tetragonal LaOCl(001)/cubic ZrO2(111) junction; ML-r2SCAN+rVV10 with HSE06 band edges; VBO (film relative to the substrate): -0.26 eV
P-4m2 AlInP2(100) [zincblende (110)] on F-43m ZnTe(100); ML-r2SCAN+rVV10 with HSE06 band edges; VBO (film relative to the substrate): -0.46 eV
F-43m BeTe(110) on P21/c Pb2O3(10-1); ML-r2SCAN+rVV10 with HSE06 band edges; VBO (film relative to the substrate): 1.28 eV
rhombohedral IrF3(10-14)/cubic VFeSb(110) junction; ML-r2SCAN+rVV10 with HSE06 band edges; VBO (film relative to the substrate): -0.08 eV